Estimated by a model fitted to DFT

When rhombohedral RbLaO2 (0001) on a tetragonal Sr2ZnN2 (001) substrate is calculated with estimated r2SCAN+rVV10, the work of separation is 0.2 J/m2.

When the CuAu (101)/BaF2 (111) interface is calculated with estimated r2SCAN+rVV10 (remark: this method failed a lab check: a work of adhesion's change between two substrates), the work of separation is 0.5 J/m2.

When tetragonal ZrAl3 (001) on an orthorhombic V3B4 (110) substrate is calculated with estimated r2SCAN+rVV10, the work of separation is 3.3 J/m2.

When orthorhombic Ca2Sn (100) on a hexagonal BeO (10-10) substrate is calculated with estimated r2SCAN+rVV10, the work of separation is 0.9 J/m2.

When Fm-3m PaAs(100) on C2/m Al2O3(100) is calculated with estimated r2SCAN+rVV10 (remark: this method failed a lab check: work of separation), the work of separation is 0.6 J/m2.

When hexagonal MoN (10-11) on a cubic VN (100) substrate is calculated with estimated r2SCAN+rVV10, the work of separation is 2.8 J/m2.

We ran estimated r2SCAN+rVV10 on orthorhombic PtSi (100) on an orthorhombic Nb2C (100) substrate and found that its work of separation is 3.7 J/m2.

When monoclinic Hf2Te (001) on a cubic Ir (110) substrate is calculated with estimated r2SCAN+rVV10, the work of separation is 3.4 J/m2.

We ran estimated r2SCAN+rVV10 on Pm-3m LaB6(111) on P-4m2 AlInAs2(100) [zincblende (110)] (remark: this method failed a lab check: work of separation) and found that its work of separation is 0.8 J/m2.

When I4/mcm Ba3TiS5(001) on Fm-3m KF(100) is calculated with estimated r2SCAN+rVV10, the work of separation is 0.4 J/m2.

When cubic Ni3Si (110) on a rhombohedral KLaTe2 (11-20) substrate is calculated with estimated r2SCAN+rVV10 (remark: this method failed a lab check: work of separation), the work of separation is 2 J/m2.

When I4/m Ta4N5(001) on Pm-3m LaSn3(100) is calculated with estimated r2SCAN+rVV10, the work of separation is 2.1 J/m2.

When monoclinic CuAl (11-2) on a rhombohedral Ca2AsI (10-14) substrate is calculated with estimated r2SCAN+rVV10 (remark: this method failed a lab check: work of separation), the work of separation is 1 J/m2.

When Pb(001) on NiSi2(111) (fluorite structure) is calculated with estimated r2SCAN+rVV10 (remark: this method has passed no lab check, and failed one on pairs that react), the work of separation is 1.3 J/m2.

When tetragonal WB (112) on a cubic SrSe (100) substrate is calculated with estimated r2SCAN+rVV10 (remark: this method failed a lab check: work of separation), the work of separation is 1.3 J/m2.

We ran estimated r2SCAN+rVV10 on cubic ZnS (110) on an orthorhombic Ca3Ti2O7 (100) substrate and found that its work of separation is 0.7 J/m2.